Neural-network predictions for real and hypothetical materials.

| compound | symmetry | system | functional | remark | result |
|---|---|---|---|---|---|
| MnPt6In | Fm-3m | neutral Pt vacancy, Pt-rich | ML-DFT-r2SCAN | - | ΔE$_{f}$ 1.25 eV |
| Ca$_{3}$Y$_{3}$MnV$_{6}$Te$_{12}$S | P2/m, #10 | - | ML-r2SCAN+rVV10 | - | isotopically pure average lattice thermal conductivity at room temperature (r2SCAN, BTE) 1.87 W/mK |
| Hf2Zr3ScMn8Cu10 | Pm | - | ML-DFT-r2SCAN | - | formation energy -0.12 eV/atom |
| RaMgAsF | P4/nmm | As on F's site, in the growth that favours it most | ML-r2SCAN with HSE06 band edges | further charges may be stable | formation energy with the Fermi level at midgap 3.02 eV |